Neural-network predictions for materials that may not exist (not calculations)

Calculations on BiAmS₃ (space group Pnma) with ML-r2SCAN+rVV10 yield an estimated electronic band gap of 0.08 eV.

Calculations on Ca3Ga2As4 (space group C2/c) with ML-r2SCAN+rVV10 yield a m_e* of 0.57 m0.

With ML-r²SCAN, we obtain for In₄AgMg₃ (space group C2/m) a formation enthalpy of -0.08 eV atom⁻¹.

With ML-r2SCAN+rVV10, we obtain for TcN₂Ag (space group Cmce) a bulk modulus K of 165 GPa.

Calculations on OsAc₂LiO₆ (space group C2/m) with ML-r²SCAN yield a hole mass of 3.8 m0.

Calculations on the Hᵢ defect in YOF (space group R3̄m) (in the growth that favours it most) with ML-r2SCAN with HSE06 band edges (remark: further charges may be stable) yield a defect formation energy at mid-gap of 1.58 eV.

Calculations on a film of Al₃Be on Al₂O₃ with ML-r²SCAN (remark: a learned potential made the glass; this method failed a lab check) yield an effective gate work function φ_m,eff of 3.65 eV.

Calculations on the As_Si defect in ZnCu₂SiS₄ (space group Pmn2₁) with ML-r2SCAN with HSE06 band edges (remark: further charges may be stable) yield a donor level (+/0) above E_v of 1.12 eV.

With ML-r2SCAN+rVV10, we obtain for CsY(SO3)I2 (space group P21/c) a hole mass of 4.0 m0.

With ML-r²SCAN, we obtain for GaRuFeY (space group I4̄m2) a bulk modulus K of 115 GPa.

With ML-r2SCAN+rVV10, we obtain for the Sb(0001)–1L-h-BN interface an unrelaxed interfacial cleavage energy of 0.23 J/m².

Calculations on CaGeO₃ (100) (space group P2₁/c) with ML-r²SCAN yield a surface energy γ of 0.77 J/m².

Calculations on a dilute Cd solute in Cu (space group Fm-3m) with ML-r²SCAN yield an enthalpy of solution from the pure element of 0.63 eV.

Calculations on Zn on Li's site in Li4PoO4 (space group Cmcm) with ML-r2SCAN with HSE06 band edges (remark: further charges may be stable) yield an acceptor level (0/−) above E_v of 3.06 eV.

Calculations on CuCoCr2Se6 (space group Pmm2) with ML-r2SCAN+rVV10 yield an estimated electronic band gap of 0.00 eV.

Calculations on the (100) surface of Ra5Sb2O2 (space group Pnma) with ML-r²SCAN yield a surface energy γ of 0.40 J/m².